{"formula": "Y2Au4LiSb3", "sg": "P-4m2, #115", "xc": "ML-r2SCAN", "lightness (L*)": 77}
{"formula": "Er4Sc14Sb24Au28N7", "sg": "P1, #1", "xc": "ML-r2SCAN", "lightness (L*)": 76}
{"formula": "Ti2AuC2", "sg": "Cmmm, #65", "xc": "ML-r2SCAN", "lightness (L*)": 73}
{"formula": "MgZr4Mn2GaRu2", "sg": "Pm-3m, #221", "xc": "ML-r2SCAN", "lightness (L*)": 78}
{"formula": "Al12Fe13PtRh5", "sg": "R-3m, #166", "xc": "ML-r2SCAN", "lightness (L*)": 77}
{"formula": "Li3Ta8Ni4W3", "sg": "Pmmm", "xc": "ML-r2SCAN", "lightness (L*)": 80}
{"formula": "Ti2Pt3Si4", "sg": "Cmce, #64", "xc": "ML-r2SCAN", "lightness (L*)": 76}
{"formula": "ScTc2Ga", "sg": "P4/mmm, #123", "xc": "ML-r2SCAN", "lightness (L*)": 78}
{"formula": "Mg2Ir4Cu3", "sg": "Cmce, #64", "xc": "ML-r2SCAN", "lightness (L*)": 84}
{"formula": "ScZr3Nb", "sg": "P6_3mc, #186", "xc": "ML-r2SCAN", "lightness (L*)": 81}
{"formula": "LiSc2Zn4Al", "sg": "P4/mmm", "xc": "ML-r2SCAN", "lightness (L*)": 77}
{"formula": "Ta4Ti7In7Ag14Pd", "sg": "R3m", "xc": "ML-r2SCAN", "lightness (L*)": 79}
{"formula": "IrO3 (iridium trioxide)", "sg": "P6_322, #182", "xc": "ML-r2SCAN", "lightness (L*)": 78}
{"formula": "Ba2Ga2Si", "sg": "C2/m, #12", "xc": "ML-r2SCAN", "lightness (L*)": 71}
{"formula": "Sc16Ga7CoGe16", "sg": "Immm, #71", "xc": "ML-r2SCAN", "lightness (L*)": 77}
{"formula": "CoRu3", "sg": "P6_3/mmc, #194", "xc": "ML-r2SCAN", "lightness (L*)": 88}